Task: estimate the ML-hybrid DFT (HSE06) result for a substitutional aluminum impurity at the carbon site in SiC in P6_3mc, hexagonal (remark: further charges may be stable).
Answer: transition level above valence band (+1/0) 1.29 eV